Predictions of a model fitted to DFT for possibly hypothetical materials:

Compound  Symmetry  Case  Theory  VBM depth below vacuum [eV]
PbSO4  Pnma  (001) surface, from the bulk band edges  ML-r2SCAN+rVV10  7.93
monoclinic KRbNiPbO$_{4}$(130) surface  C2  from the bulk band edges  ML-hybrid DFT (HSE06)  4.86
BaSrTi2O6  P4mm  (100) surface, from the bulk band edges  ML-hybrid DFT (HSE06)  6.32
cubic YNiP(211) surface  F$\bar{4}$3m  from the bulk band edges  ML-DFT (r2SCAN)  3.42